Surrogate-model predictions

monoclinic HfO2, manganese atom occupying a hafnium site next to a copper atom at an interstitial site by estimated HSE06 → Fermi-level-dependent binding energy at the conduction band's bottom 0.11 eV